Estimates for ideal, clean interfaces

We ran estimated r2SCAN+rVV10 on CuSe₂ (010) deposited on Pt (111) and found that its work per unit area to separate the interface into two free surfaces is 1.86 J m-2.

We ran estimated r2SCAN+rVV10 on Sn (110) deposited on SiC₂N₄ (111) (remark: this method failed a lab check: work of separation) and found that its work per unit area to separate the interface into two free surfaces is 0.75 J m-2.

We ran estimated r2SCAN+rVV10 on Sr (001) on a LiGaO₂ (010) substrate (remark: this method failed a lab check: a work of adhesion's change between two substrates) and found that its reversible work per unit area to separate the interface into two free surfaces is 1.59 J m-2.

We ran estimated r2SCAN+rVV10 on Cs₂O (0001) deposited on Na₂PtO₂ (011) and found that its work per unit area to separate the interface into two free surfaces is 0.21 J m-2.

When TiSi₂ (111) [Fddd] deposited on Co₂MnGa (110) is calculated with estimated r2SCAN+rVV10, the work per unit area to separate the interface into two free surfaces is 3.41 J m-2.

We ran estimated r2SCAN+rVV10 on YH₂ (110) deposited on Ag (111) and found that its work per unit area to separate the interface into two free surfaces is 1.66 J m-2.

We ran estimated r2SCAN+rVV10 on Fm-3m YH2(110) on P-31m SrSb2O6(11-20) (remark: this method failed a lab check: work of separation) and found that its work per unit area to separate the interface into two free surfaces is 3.03 J m-2.

When I4/mmm Ba2HfS4(001) on I23 Bi12SiO20(100) is calculated with estimated r2SCAN+rVV10, the work per unit area to separate the interface into two free surfaces is 0.7 J m-2.

We ran estimated r2SCAN+rVV10 on Y₄C₅ (010) deposited on Li₂AgSb (110) (remark: this method failed a lab check: work of separation) and found that its work per unit area to separate the interface into two free surfaces is 1.55 J m-2.

We ran estimated r2SCAN+rVV10 on Im-3m Ta(100) on Fm-3m NiSi2(111) and found that its work per unit area to separate the interface into two free surfaces is 4.16 J m-2.

We ran estimated r2SCAN+rVV10 on Ru (101̄0) deposited on IrAs₃ (100) (remark: this method failed a lab check: work of separation) and found that its work per unit area to separate the interface into two free surfaces is 3.31 J m-2.

We ran estimated r2SCAN+rVV10 on NbRu (101) deposited on Pr₂O₂Te (101) (remark: this method failed a lab check: work of separation) and found that its work per unit area to separate the interface into two free surfaces is 1.45 J m-2.

We ran estimated r2SCAN+rVV10 on AlN (101̄0) deposited on ZnSiN₂ (100) and found that its work per unit area to separate the interface into two free surfaces is 4.61 J m-2.

We ran estimated r2SCAN+rVV10 on Ho (101̄0) deposited on Zr₂N₂S (0001) (remark: this method failed a lab check: work of separation) and found that its work per unit area to separate the interface into two free surfaces is 3.02 J m-2.

When P4/mmm TiAl(001) on F-43m BN(111)B is calculated with estimated r2SCAN+rVV10 (remark: this method failed a lab check: work of separation), the work per unit area to separate the interface into two free surfaces is 4.41 J m-2.

We ran estimated r2SCAN+rVV10 on MgTiO₃ (011̄2) deposited on cubic HfO₂ (111) and found that its work per unit area to separate the interface into two free surfaces is 1.33 J m-2.

When PrOBr (001) deposited on KH (110) is calculated with estimated r2SCAN+rVV10, the work per unit area to separate the interface into two free surfaces is 0.17 J m-2.

When TaMoN (001) deposited on PrMg₂ (100) is calculated with estimated r2SCAN+rVV10, the work per unit area to separate the interface into two free surfaces is 1.99 J m-2.

When Re (0001) on an Al-terminated AlB₂ (0001) substrate is calculated with estimated r2SCAN+rVV10 (remark: this method has passed no lab check, and failed one on pairs that react), the reversible work per unit area to separate the interface into two free surfaces is 4.14 J m-2.

When BaMoO₃ (110) deposited on Ta (100) is calculated with estimated r2SCAN+rVV10, the work per unit area to separate the interface into two free surfaces is 3.02 J m-2.

We ran estimated r2SCAN+rVV10 on P63/mmc NiAs(10-10) on I41/amd Sn(100) and found that its work per unit area to separate the interface into two free surfaces is 1.32 J m-2.

When cubic ZrO₂ (110) deposited on Zn₂SnO₄ (100) [spinel (110)] is calculated with estimated r2SCAN+rVV10, the work per unit area to separate the interface into two free surfaces is 1.92 J m-2.

When Re (0001) on a ZrO2-terminated BaZrO₃ (001) substrate is calculated with estimated r2SCAN+rVV10 (remark: this method failed a lab check: a work of adhesion's change between two substrates), the reversible work per unit area to separate the interface into two free surfaces is 1.42 J m-2.

We ran estimated r2SCAN+rVV10 on Ta (110) deposited on KCl (100) (remark: this method failed a lab check: work of separation) and found that its work per unit area to separate the interface into two free surfaces is 0.36 J m-2.

We ran estimated r2SCAN+rVV10 on Co₂FeAl (111) deposited on tetragonal MoO₂ (001) and found that its work per unit area to separate the interface into two free surfaces is 2.82 J m-2.

When ThN (100) deposited on NaI (100) is calculated with estimated r2SCAN+rVV10 (remark: this method failed a lab check: work of separation), the work per unit area to separate the interface into two free surfaces is 0.43 J m-2.

When VRh₃ (100) deposited on BiCuS₂ (001) is calculated with estimated r2SCAN+rVV10 (remark: this method failed a lab check: work of separation), the work per unit area to separate the interface into two free surfaces is 2.6 J m-2.

We ran estimated r2SCAN+rVV10 on Pd₃S (001) deposited on BaAu₂P₄ (001) (remark: this method failed a lab check: work of separation) and found that its work per unit area to separate the interface into two free surfaces is 2.18 J m-2.

We ran estimated r2SCAN+rVV10 on Cu(001) on Al-ended Nb2AlC(0001) (211 MAX structure) (remark: this method has passed no lab check, and failed one on pairs that react) and found that its reversible work per unit area to separate the interface into two free surfaces is 3.66 J m-2.

We ran estimated r2SCAN+rVV10 on Pnma Sr2Ge(001) on Pnma SrCaSn(001) and found that its work per unit area to separate the interface into two free surfaces is 1.36 J m-2.

When C2/m NbAs2(10-1) on I4/mmm Ba2ZrS4(001) is calculated with estimated r2SCAN+rVV10 (remark: this method failed a lab check: work of separation), the work per unit area to separate the interface into two free surfaces is 0.56 J m-2.

When Fm-3m Pt(111) on Fm-3m Rb2O(111) is calculated with estimated r2SCAN+rVV10 (remark: this method failed a lab check: work of separation), the work per unit area to separate the interface into two free surfaces is 0.9 J m-2.